Formula; Symmetry; Functional; C66 [GPa]
In3AgS5; P1; ML-r2SCAN+rVV10; 17.7
SrRbAsH2S7; P-42c; ML-r2SCAN+rVV10; 10.3
SrCaMgP2; Cmc21; ML-r2SCAN+rVV10 and r2SCAN; 47.9
Mo2VTe6; C2/m; ML-r²SCAN; 22.7
Mg3MnCo4; Pmmm; ML-r²SCAN; 82.2
Al6AuSr; P4/mmm; ML-r²SCAN; 35.6
Ga2MnNiO6; P2_1/c; ML-r2SCAN+U; 95.6
V4BaO8; C2/m; ML-r2SCAN+U; 56.7